Values estimated by a neural network for known or invented materials (not first-principles results).

When a-Ge–Si–Se–S (31 at.% Ge, 22 at.% Si, 6 at.% Se and 41 at.% S) is calculated with ML-r2SCAN+D3 (remark: a learned potential made the glass), the estimated bandgap energy with band tails omitted is 1.74 eV.

We ran ML-DFT-r2SCAN on a-SiScOx (Si:Sc = 63:37) (remark: a learned potential made the glass) and found that its estimated band gap including tail states is 4.31 eV.

When amorphous Si61Au39 oxynitride with 40% N is calculated with ML-DFT-HSE06 (remark: a learned potential made the glass), the estimated band gap including tail states is 3.03 eV.

When a-Ge–As–Sb–Te–Se (19 at.% Ge, 24 at.% As, 8 at.% Sb, 44 at.% Te and 5 at.% Se) is calculated with ML-r2SCAN+D3 (remark: a learned potential made the glass), the estimated bandgap energy with band tails omitted is 1.06 eV.

We ran ML-DFT-HSE06 on amorphous silicon zinc titanium oxide (Zn/(Si+Zn+Ti) = 0.05, Ti/(Si+Zn+Ti) = 0.05) (remark: a learned potential made the glass) and found that its estimated band gap including tail states is 5.32 eV.

We ran ML-DFT-HSE06 on a-SiMgScOx (Si:Mg:Sc = 37:36:27) (remark: a learned potential made the glass) and found that its estimated band gap including tail states is 5.48 eV.

When a-Si-Y-Sc-O-N (cation ratio Si:Y:Sc = 62:28:10, N/(N+O) = 0.15) is calculated with ML-DFT-HSE06 (remark: a learned potential made the glass), the estimated band gap including tail states is 4.82 eV.

When a-Ge–Te (42 at.% Ge and 58 at.% Te) is calculated with ML-r2SCAN+D3 (remark: a learned potential made the glass), the estimated bandgap energy with band tails omitted is 0.91 eV.

We ran ML-r2SCAN+D3 on a-Ge–Sb–Te (24 at.% Ge, 26 at.% Sb and 50 at.% Te) (remark: a learned potential made the glass) and found that its estimated bandgap energy with band tails omitted is 0.94 eV.

When a-SiGaLaOx (Si:Ga:La = 49:33:18) is calculated with ML-DFT-r2SCAN (remark: a learned potential made the glass), the estimated band gap including tail states is 4.16 eV.

We ran ML-DFT-r2SCAN on a-SiScOx (Si:Sc = 70:30) (remark: a learned potential made the glass) and found that its estimated band gap including tail states is 4.33 eV.

We ran ML-DFT-HSE06 on amorphous silicon tantalum lanthanum oxide (Ta/(Si+Ta+La) = 0.11, La/(Si+Ta+La) = 0.06) (remark: a learned potential made the glass) and found that its estimated band gap including tail states is 5.60 eV.

When amorphous As28Si11Se61 is calculated with ML-DFT-HSE06 (remark: a learned potential made the glass), the estimated bandgap energy with band tails omitted is 2.45 eV.

We ran ML-r2SCAN+D3 on amorphous Ge21Sb18Se47Te14 (remark: a learned potential made the glass) and found that its estimated bandgap energy with band tails omitted is 1.44 eV.

When amorphous Sb8As18Al8S50Ge16 is calculated with ML-DFT-HSE06 (remark: a learned potential made the glass), the estimated bandgap energy with band tails omitted is 2.42 eV.

We ran ML-DFT-r2SCAN on amorphous Si74Ta19Ti7 oxide (remark: a learned potential made the glass) and found that its estimated band gap including tail states is 3.93 eV.

When a-Si-Al-Y-La-O-N (cation ratio Si:Al:Y:La = 53:29:11:7, N/(N+O) = 0.29) is calculated with ML-DFT-HSE06 (remark: a learned potential made the glass), the estimated band gap including tail states is 4.49 eV.

We ran ML-DFT-HSE06 on a-Si–As–Sb–S (18 at.% Si, 16 at.% As, 16 at.% Sb and 50 at.% S) (remark: a learned potential made the glass) and found that its estimated bandgap energy with band tails omitted is 2.46 eV.

When amorphous Sb53Ti47 oxynitride with 28% N is calculated with ML-DFT-HSE06 (remark: a learned potential made the glass), the estimated band gap including tail states is 2.68 eV.

When amorphous titanium silicon oxide (Si/(Ti+Si) = 0.32) is calculated with ML-DFT-HSE06 (remark: a learned potential made the glass), the estimated band gap including tail states is 4.14 eV.

We ran ML-DFT-r2SCAN on a-SiSrTaOx (Si:Sr:Ta = 75:16:9) (remark: a learned potential made the glass) and found that its estimated band gap including tail states is 4.08 eV.

We ran ML-DFT-HSE06 on a-Sr-Si-Y-Ta-O-N (cation ratio Sr:Si:Y:Ta = 43:28:21:8, N/(N+O) = 0.31) (remark: a learned potential made the glass) and found that its estimated band gap including tail states is 3.60 eV.

When a-As–Sb–Se (15 at.% As, 6 at.% Sb and 79 at.% Se) is calculated with ML-r2SCAN+D3 (remark: a learned potential made the glass), the estimated bandgap energy with band tails omitted is 1.45 eV.

When a-SrInAlOx (Sr:In:Al = 62:24:14) is calculated with ML-DFT-r2SCAN (remark: a learned potential made the glass), the estimated band gap including tail states is 2.96 eV.